Estimated by a model fitted to DFT

estimated r2SCAN+rVV10 predicts that the Lu(0001) [P63/mmc]/HfMo2(111) [Fd-3m] interface has a W_sep of 4 J m⁻².
estimated r2SCAN+rVV10 predicts that the InN(10-10) [P63mc]/CuInO2(01-12) [R-3m] interface has a W_sep of 1.55 J m⁻².